* CaNi (#194): ML-PBEsol electron-phonon resistivity at 300 K 12 μΩ-cm
* P₁₄.₇Si₁₁.₃Sr₇.₃O₆₆.₇ glass: ML-r2SCAN+rVV10 (remark: a learned potential made the glass) mass density ρm 2.9 g/cm^3